Surrogate-model predictions

[ML-estimated r²SCAN+rVV10] Nb(100)/PtSn(10-11) interface: work of separation = 4.04 J/m²
[ML-estimated r²SCAN+rVV10] Nb5B6(010)/Pt3Ge2(100) interface: work of separation = 4.39 J/m²
[ML-estimated r²SCAN+rVV10] Al(100)/YCuS2(100) interface (remark: this method failed a lab check: work of separation): work of separation = 0.71 J/m²
[ML-estimated r²SCAN+rVV10] RbTmS2(10-14)/AlN(11-20) interface: work of separation = 0.89 J/m²
[ML-estimated r²SCAN+rVV10] Sb2Te(0001)/CaAgAs(0001) interface (remark: this method failed a lab check: work of separation): work of separation = 0.57 J/m²
[ML-estimated r²SCAN+rVV10] hexagonal Co(0001)/TiAl(101) interface: work of separation = 4.41 J/m²
[ML-estimated r²SCAN+rVV10] Dy(10-10)/SrTiO3(100) interface (remark: this method failed a lab check: work of separation): work of separation = 2.81 J/m²
[ML-estimated r²SCAN+rVV10] Sr2TiO4(001)/Cs2S(001) interface: work of separation = 0.32 J/m²
[ML-estimated r²SCAN+rVV10] TiN(100)/BiTi8O7(010) interface: work of separation = 2.05 J/m²
[ML-estimated r²SCAN+rVV10] P6/mmm NbAu2(10-11) on P42/mnm SnO2(100) (remark: this method failed a lab check: work of separation): work of separation = 2.34 J/m²
[ML-estimated r²SCAN+rVV10] Ti3Al(10-10)/Re(10-10) interface: work of separation = 6.14 J/m²
[ML-estimated r²SCAN+rVV10] Nb3Pt(100)/LaGa2(0001) interface: work of separation = 3.51 J/m²
[ML-estimated r²SCAN+rVV10] Li(100)/YB4(001) interface: work of separation = 3.19 J/m²
[ML-estimated r²SCAN+rVV10] PaAs2(001)/Fe(100) interface: work of separation = 3.93 J/m²
[ML-estimated r²SCAN+rVV10] Pt(100)/Ir3Ge7(100) interface: work of separation = 3.87 J/m²
[ML-estimated r²SCAN+rVV10] Y5Si3(0001)/FeNi3(111) interface: work of separation = 3.28 J/m²
[ML-estimated r²SCAN+rVV10] Zn(10-10)/CuInTe2(103) interface (remark: this method failed a lab check: work of separation): work of separation = 0.87 J/m²
[ML-estimated r²SCAN+rVV10] Pnnm NiSb2(010) on P42/mnm TaO2(110): work of separation = 0.86 J/m²
[ML-estimated r²SCAN+rVV10] Si3Ge(110) [diamond structure (100)]/LiOH(001) interface: work of separation = 0.2 J/m²
[ML-estimated r²SCAN+rVV10] HfB2(10-11)/YRh2(111) interface: work of separation = 3.65 J/m²
[ML-estimated r²SCAN+rVV10] Fm-3m Cu(100) on R-3m Sr2NBr(0001) (remark: this method failed a lab check: work of separation): work of separation = 0.44 J/m²
[ML-estimated r²SCAN+rVV10] DyH2(110)/Cu2O(110) interface (remark: this method failed a lab check: work of separation): work of separation = 2.29 J/m²
[ML-estimated r²SCAN+rVV10] LaPd3(110)/TiAl(110) interface: work of separation = 3.56 J/m²
[ML-estimated r²SCAN+rVV10] CoSi2(111)/Sr3V2O8(0001) interface (remark: this method failed a lab check: work of separation): work of separation = 0.6 J/m²
[ML-estimated r²SCAN+rVV10] TiSi2(010) (Fddd)/Ru5Si3(100) interface: work of separation = 4.69 J/m²
[ML-estimated r²SCAN+rVV10] SrCaSi(100)/SrS(100) interface: work of separation = 0.68 J/m²
[ML-estimated r²SCAN+rVV10] Ba3SnO(111)/Er2O2Se(0001) interface (remark: this method failed a lab check: work of separation): work of separation = 1.29 J/m²
[ML-estimated r²SCAN+rVV10] ZrH2(101)/ZrGe(010) interface: work of separation = 2.14 J/m²
[ML-estimated r²SCAN+rVV10] HoS(100)/NaLuS2(0001) interface (remark: this method failed a lab check: work of separation): work of separation = 0.55 J/m²
[ML-estimated r²SCAN+rVV10] triclinic HfZrO4(001) [baddeleyite (001)]/cubic ZnS(100) interface: work of separation = 1.55 J/m²
[ML-estimated r²SCAN+rVV10] Hf3Al3C5(0001)/RuAl(100) interface: work of separation = 5.09 J/m²
[ML-estimated r²SCAN+rVV10] Pbam Ru5Si3(010) on Im-3m Fe(111): work of separation = 4.3 J/m²